Surrogate-model predictions for materials that may not exist (not first-principles results)

At the ML-DFT (r2SCAN) level, amorphous Si87Sr13 oxynitride with 70% N (remark: a learned potential made the glass) shows a total dielectric constant (electronic + ionic) of 8.6. According to ML-r2SCAN+rVV10, Al0.51Si0.49O0.909N0.557 glass (remark: a learned potential made the glass) has an elastic modulus (E) of 167 GPa.